Output of a DFT surrogate for real and hypothetical materials (not first-principles results).

Formula; Space group; Method; Volumetric mass density [g/cc]
Li4CoSnO6; Cm; ML-r2SCAN+U; 4.60